Machine-learning estimates for real and hypothetical materials (not first-principles results).

Within ML-r2SCAN+rVV10, Na2Ca3Br6F2 (space group R-3m) is found to have an effective mass of holes of 2.53 m0.